Machine-learning estimates, not calculations

| Crystal | Method | Remark | Work of separation [J/m²] |
|---|---|---|---|
| cubic Li2Te(111) grown on orthorhombic GeSe(100) | ML-estimated r2SCAN+rVV10 | - | 0.38 |
| cubic InAs(110) grown on cubic CdF2(110) | ML-estimated r2SCAN+rVV10 | - | 0.66 |
| P63/mmc Mg(0001) on Fm-3m SrCl2(110) | ML-estimated r2SCAN+rVV10 | this method failed a lab check: work of separation | 0.24 |
| rhombohedral Ni3Se2(10-11) grown on body-centered cubic Ta(100) | ML-estimated r2SCAN+rVV10 | - | 3.43 |
| cubic perovskite-structured SrMoO3(110)/Rh(001) interface | ML-estimated r2SCAN+rVV10 | this method has passed no lab check, and failed one on pairs that react | 2.59 |
| Cmce Ga(111) on P4/mmm TiAl(001) | ML-estimated r2SCAN+rVV10 | - | 4.28 |
| hexagonal Nb2GaC(0001) grown on tetragonal MoO2(100) | ML-estimated r2SCAN+rVV10 | - | 3.53 |
| antiferroelectric PbZrO3(001) grown on B1 MgO(100) | ML-estimated r2SCAN+rVV10 | - | 1.98 |